A fitted model's guesses for known or invented materials (not simulated directly).

At the ML-r²SCAN level, AuMgZn3 [Cmcm] shows a volume-normalized absorption cross section of a small nanosphere in water (400–700 nm) of 10 μm²/μm³.